Neural-network predictions for materials that may not exist

crystal  space group  theory  C33 [GPa]
Zr3Sc2InAs2Pt  Cmmm  ML-r²SCAN  193